# Machine-learning estimates for materials that may not exist

At the ML-DFT-r2SCAN level, In5Sb3Te3 [Cm] shows an electronic contribution to the dielectric constant from r2SCAN of 11.8.
According to ML-DFT-HSE06, CoCsF₃ [Pm3̄m] has a clamped-ion dielectric permittivity ε(∞) of 2.54.
At the ML-DFT-r2SCAN level, SnHgAg₂Se₃S [P1̄] shows an electronic contribution to the dielectric constant from r2SCAN of 9.6.
At the ML-DFT-HSE06 level, NiCdSe₂ [P3m1] shows a clamped-ion dielectric permittivity ε(∞) of 8.2.
According to ML-DFT-HSE06, Ni(VO)2(SeO4)2 [P21/c] has a clamped-ion dielectric permittivity ε(∞) of 4.29.
According to ML-DFT-r2SCAN, ScAsO4 [I41/amd] has a clamped-ion dielectric permittivity ε(∞) of 3.79.
At the ML-DFT-HSE06 level, CrYSe₃ [Pnma] shows a clamped-ion dielectric permittivity ε(∞) of 10.6.
According to ML-DFT-HSE06, LiPdBF₆ [P1] has a clamped-ion dielectric permittivity ε(∞) of 2.18.